Machine-learning estimates, not calculations

| compound | functional | remark | result |
|---|---|---|---|
| Pt₃Ge₂(101) grown on LaNi₂(100) | ML-estimated r²SCAN+rVV10 | - | separation work 2.8 J/m^2 |
| Pt₃Te₄(0001) grown on TaN(101̄1) [P6̄2m] | ML-estimated r²SCAN+rVV10 | - | separation work 1.1 J/m^2 |
| Fe₃O₄(110) grown on B₆P(101̄1) | ML-estimated r²SCAN+rVV10 | this method failed a lab check: work of separation | separation work 2.2 J/m^2 |
| Ti₂GaC(0001) grown on Ta₂O₅(110) | ML-estimated r²SCAN+rVV10 | this method failed a lab check: work of separation | separation work 2.9 J/m^2 |
| MoGe₂(101) grown on Cu₃Au(100) | ML-estimated r²SCAN+rVV10 | - | separation work 3 J/m^2 |
| TaP(001) grown on RbCaF₃(100) | ML-estimated r²SCAN+rVV10 | this method failed a lab check: work of separation | separation work 1.1 J/m^2 |
| HfB₂(101̄1) grown on Lu(101̄0) | ML-estimated r²SCAN+rVV10 | - | separation work 3.4 J/m^2 |
| I41/amd WB(001) on P63/mmc CuS(0001) | ML-estimated r²SCAN+rVV10 | - | separation work 2.2 J/m^2 |
| NbIr(100) grown on Cu₃Au(100) | ML-estimated r²SCAN+rVV10 | - | separation work 3.9 J/m^2 |
| rhombohedral MoS₂(0001) grown on ZnSiO₃(100) | ML-estimated r²SCAN+rVV10 | - | separation work 0.5 J/m^2 |
| I-42d MgSiAs2(001) on Pnma Sb2Se3(100) | ML-estimated r²SCAN+rVV10 | - | separation work 0.7 J/m^2 |
| Co₂MnAl(110) grown on Ge₂ON₂(100) | ML-estimated r²SCAN+rVV10 | this method failed a lab check: work of separation | separation work 2.8 J/m^2 |
| NbAu₂(101̄0) grown on NaCl(100) | ML-estimated r²SCAN+rVV10 | this method failed a lab check: work of separation | separation work 0.7 J/m^2 |
| CoSn₂(101) grown on body-centered cubic W(110) | ML-estimated r²SCAN+rVV10 | - | separation work 3.5 J/m^2 |
| Pnma BaCO3(101) on I41/a SrWO4(001) | ML-estimated r²SCAN+rVV10 | - | separation work 0.7 J/m^2 |
| Fd-3m ZrMo2(111) on Pnma BaCl2(001) | ML-estimated r²SCAN+rVV10 | this method failed a lab check: work of separation | separation work 0.9 J/m^2 |
| Ni₂B(101) grown on NiSi(001) | ML-estimated r²SCAN+rVV10 | - | separation work 4.1 J/m^2 |
| TeO₂(100) grown on BeSiN₂(010) | ML-estimated r²SCAN+rVV10 | - | separation work 1.4 J/m^2 |
| Ag(111) on PbF2(111) (fluorite structure) | ML-estimated r²SCAN+rVV10 | this method failed a lab check: a work of adhesion's change between two substrates | ideal work of separation (W_sep) 0.6 J/m^2 |
| V₆Si₅(110) grown on ScAlN₂(010) [wurtzite (10-10)] | ML-estimated r²SCAN+rVV10 | this method failed a lab check: work of separation | separation work 2.4 J/m^2 |
| Pm-3m Ni3Si(100) on Fm-3m TaN(100) | ML-estimated r²SCAN+rVV10 | - | separation work 3.6 J/m^2 |
| Pbcn FeAl3Si2(001) on I-4 Cu2ZnGeTe4(001) | ML-estimated r²SCAN+rVV10 | this method failed a lab check: work of separation | separation work 1.9 J/m^2 |
| Pnma NiSi(001) on Fd-3m YIr2(100) | ML-estimated r²SCAN+rVV10 | - | separation work 4.6 J/m^2 |
| PtSi(100) grown on Ir₄Si₅(001) | ML-estimated r²SCAN+rVV10 | - | separation work 3.9 J/m^2 |
| Sr(101̄1) grown on Nb(110) | ML-estimated r²SCAN+rVV10 | - | separation work 1.7 J/m^2 |
| AgScO₂(011̄2) grown on SiC₂N₄(100) | ML-estimated r²SCAN+rVV10 | - | separation work 0.9 J/m^2 |
| Pnnm Zr2Se(110) on Fm-3m TbN(100) | ML-estimated r²SCAN+rVV10 | this method failed a lab check: work of separation | separation work 2.3 J/m^2 |
| NbB(010) grown on Ti₉Se₂(010) | ML-estimated r²SCAN+rVV10 | - | separation work 3.2 J/m^2 |
| Pb(001) on SiC(10−10) (4H structure) | ML-estimated r²SCAN+rVV10 | this method failed its lab check | ideal work of separation (W_sep) 1.7 J/m^2 |
| SrPd₅(0001) grown on YFeO₃(110) | ML-estimated r²SCAN+rVV10 | this method failed a lab check: work of separation | separation work 1.8 J/m^2 |
| SrNb₄O₆(001) grown on BaHfN₂(001) | ML-estimated r²SCAN+rVV10 | this method failed a lab check: work of separation | separation work 2.6 J/m^2 |
| P4/mmm TiAl(101) on P312 SrGeTeO6(0001) | ML-estimated r²SCAN+rVV10 | this method failed a lab check: work of separation | separation work 0.5 J/m^2 |